Surrogate-model predictions

| formula | space group | case | theory | result |
|---|---|---|---|---|
| 4H-SiC | - | C–Se complex (C_Si–Se_Si) | ML-DFT-HSE06 | binding energy (positive if they attract) (C_Si(0) + Se_Si(+1) → C_Si–Se_Si(+1)) 0.45 eV |
| tetragonal ZrSiO4 | I4_1/amd | Cl–N complex (Cl_O–N_i) | ML-DFT-HSE06 | binding energy (positive if they attract) (Cl_O(-1) + N_i(-2) → Cl_O–N_i(-3)) 0.01 eV |